Machine-learning estimates, not calculations

4H-SiC [P63mc], O substituting for C paired with a Cr atom at an interstitial site by ML-HSE06 → energy released by the reaction O_C(+2) + Cr_i(+1) → O_C–Cr_i(+3) -0.83 eV